Estimates from a network trained on simulations for materials that may not exist (not simulated directly).

Formula; Functional; Remark; ΦBn [eV]
Im-3m Fe(110) on Immm RbO(011); ML-r2SCAN+rVV10 with HSE06 band edges; this method failed a lab check; 2.64
Ti(10-10) [P6_3/mmc] contact on GdVO4(110) [I4_1/amd]; ML-r2SCAN+rVV10 with HSE06 band edges; "this method failed a lab check; 4f levels left out"; 0.44
P213 CoSi(100) on Fm-3m NaBr(100); ML-r2SCAN+rVV10 with HSE06 band edges; this method failed a lab check; 1.91
Sn(100) [I4_1/amd] contact on Ba2ZnBi2(010) [Ibam]; ML-r2SCAN+rVV10 with HSE06 band edges; this method failed a lab check; 0.21